Machine-learning estimates, not calculations

With ML-predicted r2SCAN+rVV10, we obtain for P63/mmc Ti2AlC(0001) on P213 PdGa(100) an interfacial work of separation of 3.72 J/m2.
With ML-predicted r2SCAN+rVV10, we obtain for P-62m Pd2Si(0001) on Fm-3m Pb(111) an interfacial work of separation of 1.94 J/m2.
Calculations on PdCu3 (111) [Pm-3m]/ZnSiO3 (100) [C2/c] with ML-predicted r2SCAN+rVV10 (remark: this method failed a lab check: work of separation) yield an interfacial work of separation of 1.28 J/m2.
Calculations on Pm-3m ScPt3(100) on P63/mmc Tm(10-10) with ML-predicted r2SCAN+rVV10 yield an interfacial work of separation of 4.68 J/m2.